Within ML-DFT (r2SCAN), cubic ruthenium monophosphide (space group P2<sub>1</sub>3, #198) is found to have a DOS effective mass m<sub>d</sub>* of the conduction band of 4.1 mₑ.
Within ML-DFT (r2SCAN), ZnCu6Au2 (space group Amm2) is found to have a 400–700 nm absorption cross section per volume of a sphere in water in the small-particle limit of 23.8 μm²/μm³.